Learned estimates of DFT results for known or invented materials.

ML-r2SCAN+rVV10 gives a PdBi2 contact to monolayer SnS an ideal work of separation (unrelaxed) of 0.4 J/m2.
ML-r2SCAN meta-GGA gives K4NpPa2Sb2Os3O16 (#11) a conduction-band effective mass of 14 m₀.
ML-r2SCAN+rVV10 gives V3In3Si2Sn4O24 (P-1) a predicted bandgap of 2.6 eV.
ML-r2SCAN meta-GGA predicts that Mo3Ir on amorphous HfO2 with 7 O/nm² between them (remark: a learned potential made the glass; this method failed a lab check) has an effective work function of the metal on the dielectric of 4.7 eV.
ML-r2SCAN meta-GGA gives the (001) surface of KSn2Ge3 (Amm2) an energy of adsorption of COOH (r²SCAN meta-GGA) of -0.8 eV.
ML-HSE06 + SOC predicts that the interface of AlGaN (18.75% Al) with InAlN (6.25% In), strained to ZnO (0001) (remark: this method failed a lab check) has a conduction band offset E_c(In0.0625Al0.9375N) − E_c(Al0.1875Ga0.8125N) of 0.8 eV.
ML-r2SCAN meta-GGA gives a largely disordered PtY/a-HfSiO4 stack, with 4.5 interfacial O atoms per nm² (remark: a learned potential made the glass) a work of separation W_sep without relaxation of 2.5 J/m2.
ML-r2SCAN+rVV10 gives Si64H36 glass (at.%, ρ = 1.842 g/cm³) (remark: a learned potential made the glass) a formation energy per atom of 0.2 eV per atom.
ML-r2SCAN meta-GGA predicts that CsGd(TeO4)2 (#147) has an effective mass of a hole (m*_h) of 8 m₀.
ML-r2SCAN+rVV10 with HSE06 band edges gives an Ag(111) contact to monolayer MoTe2 (remark: this method failed a lab check) a barrier height Φ_Bn of 0.4 eV.
ML-r2SCAN and HSE06 gives Cd2Ru2Te7 (#5) a static dielectric constant ε_0 of 22.
ML-r2SCAN meta-GGA gives the (111) surface of Hf3ZrTiCuGe3 (P1) an E_ad of O using r²SCAN of -3.2 eV.
an ML model of a dielectric-dependent hybrid + SOC gives the interface of CaSnO3 with LaGaO3, strained to Ba0.5Ca0.5TiO3 (001) (remark: this method failed a lab check) a conduction band offset E_c(LaGaO3) − E_c(CaSnO3) of 1.3 eV.
ML-r2SCAN+U predicts that K2Mn2V5O15 (P21) (remark: without LO-TO splitting) has a highest Γ-point phonon frequency of 968 cm-1.
ML-r2SCAN meta-GGA gives an Au3Ca/a-ZrO2 stack (remark: a learned potential made the glass; this method failed a lab check) an effective work function of the metal on the dielectric of 3.8 eV.
an ML model of a dielectric-dependent hybrid + SOC predicts that β-Al0.25In0.25Ga1.5O3/β-Al0.75Ga1.25O3 on β-Al1.5In0.25Ga0.25O3(−201) (remark: this method failed a lab check) has a conduction band offset E_c(β-Al0.75Ga1.25O3) − E_c(β-Al0.25In0.25Ga1.5O3) of 0.5 eV.
an ML model of a dielectric-dependent hybrid + SOC predicts that the interface of LaGaO3 with Ba0.5Sr0.5TiO3, strained to KNbO3 (001) (remark: this method failed a lab check) has a conduction band offset E_c(Ba0.5Sr0.5TiO3) − E_c(LaGaO3) of -1.9 eV.
ML-r2SCAN meta-GGA gives the Rh_Ga–Ga_Rh double antisite in La3Ga4Ge2Rh3 (#17) (charge: 0) an antisite pair formation energy (nearby sites) of 0.8 eV.
ML-r2SCAN+rVV10 gives K3P2Br3Cl6 (#164) an effective mass of a hole (m*_h) of 0.9 m₀.
ML-r2SCAN, over all directions predicts that Al2GaAg3Se6 (#2) has a conduction-band effective mass of 0.19 m₀.
ML-r2SCAN+D3 predicts that Ge71Si23As6 glass (remark: a learned potential made the glass) has a predicted band gap (tail states excluded) of 1.5 eV.
ML-r2SCAN+rVV10 and HSE06 gives C2H12F6N2O6V2U2 (#2) an ion-clamped dielectric constant of 3.0.
ML-r2SCAN+rVV10 with HSE06 band edges gives SrGeTeO6(0001) with a SiO2(101) (P41212) overlayer a valence band offset E_v(SiO2) − E_v(SrGeTeO6) of -2.5 eV.
ML-r2SCAN+rVV10 with HSE06 band edges predicts that Sn on Se's site in Cd3SeS2 (Fdd2) (remark: further charges may be stable) has a trap level E_t − E_v (-/0) of 1.6 eV.
ML-RPBE gives the (331) surface of Nb3Ni (Fm-3m) a hydrogen adsorption energy calculated with the RPBE functional of -0.8 eV.
ML-HSE06 hybrid DFT gives the (110) surface of BeSnAs2 (I-42d) (from the bulk band edges) an ionization potential of 5.2 eV.
ML-HSE06 + SOC predicts that the interface of ZnCdTe (31.25% Zn) with CdMgTe (75% Cd), strained to CdTe (001) (remark: this method failed a lab check) has a conduction band offset E_c(Cd0.75Mg0.25Te) − E_c(Zn0.3125Cd0.6875Te) of 0.1 eV.
ML-r2SCAN with HSE06 band edges predicts that F(S) in AgGaS2 (#122) (defect formation energy minimized over growth conditions) (remark: further charges may be stable) has a defect formation enthalpy with the Fermi energy at midgap of 1.1 eV.
an ML model of the study of a defect (r2SCAN+rVV10, against HSE06's band edges) predicts that Pd(Ag) in YAg3P2S8 (#15) (remark: further charges may be stable) has a mid-gap defect formation energy in the most favourable chemical-potential limit of 1.0 eV.
ML-r2SCAN meta-GGA predicts that amorphous Ge53In28Zn19 oxide (remark: a learned potential made the glass) has a dielectric constant κ (static) of 11.
ML-r2SCAN with hybrid band edges predicts that a Si3Ge channel with an a-In0.9Mn0.1O1.13N0.28 dielectric (remark: a learned potential made the glass; this method failed a lab check) has a conduction band offset E_c(In0.9Mn0.1O1.13N0.28) − E_c(Si3Ge) of -1.1 eV.
ML-r2SCAN meta-GGA predicts that AgCu2SiS4 (#121) has an unscreened plasma frequency of 2.1 eV.